Output of a DFT surrogate for materials that may not exist (not first-principles results):

Calculations on NdGeO3 in P-31m with ML-r²SCAN+rVV10, averaged at 300 K yield an average effective mass of holes of 0.85 mₑ.

Calculations on amorphous Zn56Ta26Sb18 oxide with ML-r²SCAN+rVV10 (remark: a learned potential made the glass) yield a Young's modulus E of 96 GPa.

With ML-DFT-r2SCAN, we obtain for Au2Cu2V15 in P-43m, No. 215 a bulk modulus B_0 of 172 GPa.

Calculations on Pd4Pt4Rh in I4/mmm with ML-DFT-r2SCAN yield a ħω_p of 6.27 eV.

With ML-r²SCAN+rVV10, we obtain for the CdCl2Te2 bilayer (remark: this method failed a lab check) an interfacial work of separation of 0.277 J/m².

Calculations on C15H10ClNO2 in P-1, No. 2 with ML-r²SCAN+rVV10 yield an electron effective mass m* of 6.7 mₑ.

With ML-r²SCAN+U, we obtain for CoSiO3 (0001) in R-3, No. 148 a surface formation energy of 1.02 J/m².

Calculations on the CuTeBr bilayer with ML-r²SCAN+rVV10 (remark: this method failed a lab check) yield an interfacial work of separation of 0.318 J/m².

Calculations on In/Ca site exchange in BaCaRhIn3 in Pmma, No. 51 (charge: 0) with ML-DFT-r2SCAN yield a ΔE for site exchange of a nearby atom pair of 1.09 eV.

Calculations on K2SiS3 (11-1) in C2/m, No. 12 with ML-r²SCAN+rVV10 yield an ionization potential (IP) of 4.71 eV.

Calculations on monolayer WSSe (Se side down) on Ca2N with ML-r²SCAN+rVV10 yield an unrelaxed W_sep of 1.08 J/m².

Calculations on TiPdGe on GaSb(001) with ML-r²SCAN with HSE06 band edges (remark: this method failed a lab check) yield an n-type Schottky barrier height of 0.40 eV.

Calculations on Mg_i diffusion in MgBe3Se4 in P-43m, No. 215 (ion charge: 2, path: the easiest) with ML-r²SCAN on a learned potential's paths yield a migration energy ΔE_m of 0.57 eV.

Calculations on glaserite-type K3LuV2O8 with ML-DFT-HSE06 yield a clamped-ion dielectric permittivity ε(∞) of 3.04.

With ML-DFT-HSE06, we obtain for ErCu3S3 (2-1-13) in R-3, No. 148 (from the bulk band edges) (remark: 4f levels left out) an ionization potential (IP) of 5.31 eV.

With ML-DFT-r2SCAN, we obtain for W5Rh6Pt in Immm, No. 71 a formation energy of -0.19 eV/atom.

Calculations on the SrO(100)/Bi2SiO5(110) interface with ML-r²SCAN+rVV10 (remark: this method failed a lab check) yield a separation work of 0.92 J/m².

With ML-r²SCAN+rVV10, we obtain for K4HfS4 in P42/nmc, No. 137 a formation energy of -1.62 eV/atom.

With ML-DFT-r2SCAN, we obtain for ScNb2 in I4/mmm, No. 139 an estimated band gap of 0.00 eV.

Calculations on Be4As2Te in P42/nmc, No. 137 with ML-DFT-HSE06 yield an estimated band gap of 1.24 eV.

With ML-r²SCAN with HSE06 band edges, we obtain for Sc3CoC4/O-terminated diamond(110) (remark: this method failed a lab check) an n-type Schottky barrier height of 3.55 eV.

With ML-r²SCAN+rVV10 with HSE06 band edges, we obtain for the CoPt(100)/Li2ZrF6(10-11) interface, fit 2 (remark: this method failed a lab check) an n-type Schottky barrier height of 1.66 eV.

With ML-r²SCAN with HSE06 band edges, we obtain for Zr_Sr in SrZrSiO5 in C2/c, No. 15 (remark: further charges may be stable) a (0/+) donor level above the valence band of 5.59 eV.

With ML-r²SCAN+rVV10, we obtain for LiNpScBe2S6 (001) in P-1, No. 2 a surface formation energy of 0.54 J/m².